Values estimated by a neural network for possibly hypothetical materials.

We ran ML-r²SCAN on Li<sub>6</sub>Y<sub>2</sub>In<sub>3</sub>P<sub>7</sub> in P4<sub>2</sub>cm and found that its electronic permittivity is 9.